# Estimates from a network trained on simulations for materials that may not exist

At the ML-r2SCAN with HSE06 band edges level, Zn_{Hf} in Ba₃Hf₂O₇ [#55] (remark: further charges may be stable) shows an E(0/−1) - E_VBM of 1.06 eV. According to ML-hybrid DFT (HSE06), At_{O} in La₂O₃ [#164] (remark: further charges may be stable) has an E(0/−1) - E_VBM of 4.80 eV. According to ML-hybrid DFT (HSE06), P_{O} in Y₃CuO₆ [#2] (remark: further charges may be stable) has an E(0/−1) - E_VBM of 2.03 eV. According to ML-r2SCAN with HSE06 band edges, Na_{Pb} in Na₁₄NbCuPb₂O₁₃ [#147] (remark: further charges may be stable) has an E(0/−1) - E_VBM of 1.13 eV. According to ML-hybrid DFT (HSE06), Mg_{Te} in MgBe₂Te₂Se [#156] (remark: further charges may be stable) has an E(0/−1) - E_VBM of 2.18 eV. At the ML-r2SCAN+rVV10 with HSE06 band edges level, N_{Se} in Zr₂SeS₃ [#12] (remark: further charges may be stable) shows an E(0/−1) - E_VBM of 0.00 eV. At the ML-r2SCAN with HSE06 band edges level, Ta_{Mo} in Ca₃MoO₆ [#2] (remark: further charges may be stable) shows an E(0/−1) - E_VBM of 1.23 eV. According to ML-hybrid DFT (HSE06), Zn_{Al} in CuZn₂AlSe₄ [#121] (remark: further charges may be stable) has an E(0/−1) - E_VBM of 0.16 eV.